Estimated by a model fitted to DFT

{"compound": "orthorhombic Zr₂Se (010) on a zircon-type TbVO₄ (100) substrate", "method": "estimated r2SCAN+rVV10", "remark": "this method failed a lab check: work of separation", "ideal work of separation [J/m^2]": 2.02}
{"compound": "Be (0001)–corundum-structured In₂O₃ (11−20) interface", "method": "estimated r2SCAN+rVV10", "remark": "this method failed a lab check: a work of adhesion's change between two substrates", "ideal work of separation [J/m^2]": 2.17}
{"compound": "Fm-3m Au(110) on R-3m NaHF2(11-20)", "method": "estimated r2SCAN+rVV10", "remark": "this method failed a lab check: work of separation", "ideal work of separation [J/m^2]": 0.4}
{"compound": "β-Mo₂N (101) on a tetragonal Ni₃P (100) substrate", "method": "estimated r2SCAN+rVV10", "ideal work of separation [J/m^2]": 5.16}
{"compound": "Rh (111)–LaScO₃ (100) interface", "method": "estimated r2SCAN+rVV10", "remark": "this method failed a lab check: a work of adhesion's change between two substrates", "ideal work of separation [J/m^2]": 1.64}
{"compound": "Immm K2PtS2(011) on P63mc CuI(10-10)", "method": "estimated r2SCAN+rVV10", "ideal work of separation [J/m^2]": 0.29}
{"compound": "cubic SrZrO₃ (100) on a tetragonal Ba₂ZrO₄ (001) substrate", "method": "estimated r2SCAN+rVV10", "ideal work of separation [J/m^2]": 2.62}
{"compound": "orthorhombic RuB₂ (110) on a cubic Ca (110) substrate", "method": "estimated r2SCAN+rVV10", "ideal work of separation [J/m^2]": 2.8}
{"compound": "orthorhombic YSi (111) on a monoclinic InGa₃N₄ (010) [wurtzite (11-20)] substrate", "method": "estimated r2SCAN+rVV10", "remark": "this method failed a lab check: work of separation", "ideal work of separation [J/m^2]": 1.88}
{"compound": "P-4m2 CdZnTe2(001) [zincblende (100)] on Fm-3m Li3Sb(110)", "method": "estimated r2SCAN+rVV10", "ideal work of separation [J/m^2]": 0.81}
{"compound": "cubic LaRh₂ (100) on a hexagonal Co (10-10) substrate", "method": "estimated r2SCAN+rVV10", "ideal work of separation [J/m^2]": 3.21}
{"compound": "face-centered cubic Ag (110) on a tetragonal LaCuOS (001) substrate", "method": "estimated r2SCAN+rVV10", "remark": "this method failed a lab check: work of separation", "ideal work of separation [J/m^2]": 1.65}
{"compound": "orthorhombic Bi₂SiO₅ (100) on a monoclinic ScAl₃N₄ (010) [wurtzite (11-20)] substrate", "method": "estimated r2SCAN+rVV10", "ideal work of separation [J/m^2]": 3.05}
{"compound": "hexagonal Zr₅Si₃ (0001) on a MAX-phase Ti₂AlN (0001) substrate", "method": "estimated r2SCAN+rVV10", "ideal work of separation [J/m^2]": 4.26}
{"compound": "hexagonal MgB₂ (10-11) on a cubic YPt₃ (100) substrate", "method": "estimated r2SCAN+rVV10", "ideal work of separation [J/m^2]": 3.95}
{"compound": "Fm-3m ScB12(110) on F-43m CdS(110)", "method": "estimated r2SCAN+rVV10", "remark": "this method failed a lab check: work of separation", "ideal work of separation [J/m^2]": 1.6}